Rough figures, taken from calculations and perturbed at random

approximate HSE06 gives the nearest-neighbour pair of a single C atom replacing O and one La atom in place of a host Hf atom in monoclinic HfO2 a transition level for -2/-3 relative to the VBM of 3.58 eV. approximate HSE06 predicts that Ge on Al's site next to a vacancy of Al in α-Al2O3 (remark: Ge_Al–v_Al(-4) may not be converged; Ge_Al–v_Al can rearrange into a lower defect) has a -2/-4 thermodynamic level (from VBM) of 7.19 eV.